Surrogate-model predictions for materials that may not exist (not first-principles results):

## HfIn2CuAgS5 (#2)
ML-r2SCAN results
predicted least direct gap: 1.2 eV